Surrogate-model predictions

R-3c LaCuO3(01-12) on I4/mcm Cr5B3(001); ML-r2SCAN+rVV10; ideal work of separation: 6.87 J/m^2
Hf$_{2}$Te(001)/Ba$_{3}$W$_{2}$O$_{9}$(11$\bar{2}$0); ML-r2SCAN+rVV10 (remark: this method failed a lab check: work of separation); ideal work of separation: 0.82 J/m^2
hexagonal NbN(10$\bar{1}$0)/MoO$_{3}$(100); ML-r2SCAN+rVV10 (remark: this method failed a lab check: work of separation); ideal work of separation: 0.37 J/m^2
P-4m2 AlInAs2(100) [zincblende (110)] on Fm-3m LaP(100); ML-r2SCAN+rVV10; ideal work of separation: 0.82 J/m^2
LaS(100)/ZnTe(100); ML-r2SCAN+rVV10 (remark: this method failed a lab check: work of separation); ideal work of separation: 1.32 J/m^2
MoB$_{2}$(10$\bar{1}$4)/PbTe(111); ML-r2SCAN+rVV10 (remark: this method failed a lab check: work of separation); ideal work of separation: 1.19 J/m^2
Ba$_{2}$SnO$_{4}$(001)/TlErS$_{2}$(0001); ML-r2SCAN+rVV10; ideal work of separation: 0.23 J/m^2
Cr$_{5}$B$_{3}$(101)/MnIr(112); ML-r2SCAN+rVV10; ideal work of separation: 5.08 J/m^2
CoSi(110)/Ti$_{3}$B$_{4}$(001); ML-r2SCAN+rVV10; ideal work of separation: 3.6 J/m^2
Pnma ZrGe(110) on P63/mmc Mg(10-10); ML-r2SCAN+rVV10; ideal work of separation: 1.56 J/m^2
Ir$_{2}$P(111)/Nb$_{2}$Se(100); ML-r2SCAN+rVV10; ideal work of separation: 2.69 J/m^2
BaPd(010)/InP(110); ML-r2SCAN+rVV10 (remark: this method failed a lab check: work of separation); ideal work of separation: 1.13 J/m^2